Learned estimates of DFT results for real and hypothetical materials

| formula | method | remark | electron barrier [eV] |
|---|---|---|---|
| TaCo2Ga on Si(111) | ML-r2SCAN with HSE06 band edges | this method failed a lab check | 0.5 |
| RhSb deposited on InAlAs₂(001) | ML-r2SCAN with HSE06 band edges | this method failed a lab check | 0.6 |
| BeCu deposited on diamond(100) | ML-r2SCAN with HSE06 band edges | this method failed a lab check | 4.5 |
| PdCu₃ deposited on In₂AsP(001) | ML-r2SCAN with HSE06 band edges | this method failed a lab check | 0.0 |
| AuIn₂ deposited on α-Ga₂O₃(0001) | ML-r2SCAN with HSE06 band edges | this method failed a lab check | 1.3 |
| Hf₂Pd deposited on Ge(100) | ML-r2SCAN with HSE06 band edges | this method failed a lab check | 0.4 |
| TaNi₂Ga deposited on 3C-SiC(100) | ML-r2SCAN with HSE06 band edges | this method failed a lab check | 0.6 |
| ZrB₁₂ deposited on InGaAs₂(001) | ML-r2SCAN with HSE06 band edges | this method failed a lab check | -0.2 |
| ScRh deposited on GaSb(100) | ML-r2SCAN with HSE06 band edges | this method failed a lab check | 0.3 |
| NiZn deposited on InAlAs₂(110) | ML-r2SCAN with HSE06 band edges | this method failed a lab check | 0.5 |
| VN deposited on AlN(000-1) | ML-r2SCAN with HSE06 band edges | this method failed a lab check | 3.0 |
| TiAl₂ deposited on ZnO(0001) | ML-r2SCAN with HSE06 band edges | this method failed a lab check | -0.8 |
| GdB₂ deposited on Ga₂AsSb(110) | ML-r2SCAN with HSE06 band edges | this method failed a lab check; 4f levels left out | 0.1 |
| TaPt₃ deposited on 3C-SiC(100) | ML-r2SCAN with HSE06 band edges | this method failed a lab check | 0.8 |
| RhPb deposited on 6H-SiC(000-1) | ML-r2SCAN with HSE06 band edges | this method failed a lab check | 1.1 |
| ZrGa₂ deposited on β-Ga₂O₃(100) | ML-r2SCAN with HSE06 band edges | this method failed a lab check | 0.1 |